Estimates for ideal, clean interfaces

{"formula": "NaF(110) (rock salt type)–Sn(100) interface", "xc": "ML-estimated r2SCAN+rVV10", "remark": "this method failed a lab check: a work of adhesion's change between two substrates", "ideal work of separation (W_sep) [J m-2]": 0.37}
{"formula": "CoGa₃(111) [P4₂/mnm] grown on AlSb(111)A [F4̄3m]", "xc": "ML-estimated r2SCAN+rVV10", "remark": "this method failed a lab check: work of separation", "separation work [J m-2]": 1.5}